Machine-learning estimates, not calculations

Crystal & Method & Remark & Result \\
\hline
rhombohedral CaCN₂ (01-12) deposited on rhombohedral RbLaSe₂ (10-14) & ML-r2SCAN+rVV10 & - & work per unit area to separate the interface into two free surfaces 0.39 J/m² \\
Pm-3m Pd3Sn(111) on P21/c MoO2(10-1) & ML-r2SCAN+rVV10 & - & work per unit area to separate the interface into two free surfaces 1.19 J/m² \\
rhombohedral ZnGeO₃ (0001) deposited on antifluorite Li₂O (111) & ML-r2SCAN+rVV10 & - & work per unit area to separate the interface into two free surfaces 1.18 J/m² \\
C15 ScNi₂ (111) deposited on hexagonal NbSe₂ (0001) & ML-r2SCAN+rVV10 & - & work per unit area to separate the interface into two free surfaces 2.29 J/m² \\
fcc Cu (100) deposited on B2 YAg (111) & ML-r2SCAN+rVV10 & - & work per unit area to separate the interface into two free surfaces 2.65 J/m² \\
Fddd Ag2SO4(011) on Pnma CaSnO3(100) & ML-r2SCAN+rVV10 & - & work per unit area to separate the interface into two free surfaces 1.16 J/m² \\
MAX-phase V₂GaC (0001) deposited on cubic Mo₃Ge (100) & ML-r2SCAN+rVV10 & - & work per unit area to separate the interface into two free surfaces 4.94 J/m² \\
P6/mmm SrAg5(0001) on P6/mmm BaAg5(0001) & ML-r2SCAN+rVV10 & - & work per unit area to separate the interface into two free surfaces 2.08 J/m² \\
RuAl(110) on Al2O3(0001) (corundum structure) & ML-r2SCAN+rVV10 & this method failed a lab check: a work of adhesion's change between two substrates & reversible work per unit area to separate the interface into two free surfaces 1.39 J/m² \\
monoclinic AlNbO₄ (20-1) deposited on orthorhombic MoO₃ (100) & ML-r2SCAN+rVV10 & - & work per unit area to separate the interface into two free surfaces 0.36 J/m² \\
tetragonal Ti₅Se₄ (110) deposited on zircon-type TaBO₄ (110) & ML-r2SCAN+rVV10 & this method failed a lab check: work of separation & work per unit area to separate the interface into two free surfaces 0.78 J/m² \\
Au (001) deposited on antifluorite-type Na₂O (110) & ML-r2SCAN+rVV10 & this method failed a lab check: a work of adhesion's change between two substrates & reversible work per unit area to separate the interface into two free surfaces 1.12 J/m² \\
tetragonal Ir₃Si (110) deposited on cubic Rb₂S (110) & ML-r2SCAN+rVV10 & this method failed a lab check: work of separation & work per unit area to separate the interface into two free surfaces 1.64 J/m² \\
hexagonal Re (0001) deposited on orthorhombic FeB (110) & ML-r2SCAN+rVV10 & - & work per unit area to separate the interface into two free surfaces 4.64 J/m² \\
cubic HoTl (110) deposited on cubic InSb (110) & ML-r2SCAN+rVV10 & this method failed a lab check: work of separation & work per unit area to separate the interface into two free surfaces 1.37 J/m² \\
P6/mmm LaZn5(10-10) on Pm-3m SrHg(100) & ML-r2SCAN+rVV10 & - & work per unit area to separate the interface into two free surfaces 1.93 J/m² \\
bcc Cr (110) deposited on cubic ThN (100) & ML-r2SCAN+rVV10 & - & work per unit area to separate the interface into two free surfaces 2.18 J/m² \\
fcc Pb (100) deposited on Chevrel-phase Mo₃Te₄ (01-12) & ML-r2SCAN+rVV10 & - & work per unit area to separate the interface into two free surfaces 0.56 J/m² \\
α-MoB (001) deposited on cubic BP (100) & ML-r2SCAN+rVV10 & this method failed a lab check: work of separation & work per unit area to separate the interface into two free surfaces 4.45 J/m² \\
cubic V₃Sn (100) deposited on cubic LaB₆ (111) & ML-r2SCAN+rVV10 & - & work per unit area to separate the interface into two free surfaces 2.65 J/m² \\
tetragonal BaTe₃ (001) deposited on tetragonal ZnGa₂Se₄ (001) & ML-r2SCAN+rVV10 & - & work per unit area to separate the interface into two free surfaces 0.56 J/m² \\
Cmm2 V2MoO8(010) on C2/m Y2Si2O7(010) & ML-r2SCAN+rVV10 & - & work per unit area to separate the interface into two free surfaces 1.13 J/m² \\
C15 MgCu₂ (111) deposited on trigonal Ta₂C (0001) & ML-r2SCAN+rVV10 & - & work per unit area to separate the interface into two free surfaces 4.18 J/m² \\
MAX-phase V₂GaC (10-10) deposited on rhombohedral Sb (0001) & ML-r2SCAN+rVV10 & - & work per unit area to separate the interface into two free surfaces 0.74 J/m² \\
cubic BaS (100) deposited on tetragonal SrS₂ (001) & ML-r2SCAN+rVV10 & - & work per unit area to separate the interface into two free surfaces 0.4 J/m² \\
hexagonal NbB₂ (10-11) deposited on cubic K₂O (111) & ML-r2SCAN+rVV10 & this method failed a lab check: work of separation & work per unit area to separate the interface into two free surfaces 0.57 J/m² \\
Im-3m V(110) on I4/mmm Rb2HgO2(001) & ML-r2SCAN+rVV10 & this method failed a lab check: work of separation & work per unit area to separate the interface into two free surfaces 0.27 J/m² \\
P63/mmc Zr(10-10) on P-31c Ti3O(10-10) & ML-r2SCAN+rVV10 & - & work per unit area to separate the interface into two free surfaces 3.87 J/m² \\
cubic TiW (110) [bcc (110)] deposited on chalcopyrite ZnSnSb₂ (101) & ML-r2SCAN+rVV10 & this method failed a lab check: work of separation & work per unit area to separate the interface into two free surfaces 2.45 J/m² \\
cubic SrMg (100) deposited on orthorhombic ScGe₂ (010) & ML-r2SCAN+rVV10 & - & work per unit area to separate the interface into two free surfaces 2.17 J/m² \\
hexagonal Pd₂Si (10-10) deposited on γ′-Cu₃Al (100) & ML-r2SCAN+rVV10 & - & work per unit area to separate the interface into two free surfaces 3.11 J/m² \\
orthorhombic Pt₂Ge₃ (100) deposited on trigonal Ta₂C (0001) & ML-r2SCAN+rVV10 & - & work per unit area to separate the interface into two free surfaces 3.98 J/m² \\